Estimates, from a fitted model

Columns: ML-estimated atomic volume Ω [Å³/atom]; ML-estimated Debye temperature [kelvin]
KMg2Ni2As3O12 12.70 462
orthorhombic EuTe2HO8 (Pbca) 12.99 328
orthorhombic EuFeS2O (Pnma) 17.49 293
CaMoH2SeO7 12.63 317
monoclinic CoP5H11SClO7 (P21) 12.31 312
Cu2EuIn3S8 21.0 256
Al0.6Au0.4C0.06NO0.026 12.92 399
TeH6I4N2F4 18.73 144
Rb8GeS6 32.9 171
C2H9Se7I5 23.0 129
MgZnSi2O6 10.25 647
SrMnTeO6 13.36 413
Na2TeNO11 14.58 260
Ni0.15Fe1.85Ge2Sm 16.79 338
K3EuGe2O7 16.41 325
O24H24SbCl3S6 11.17 286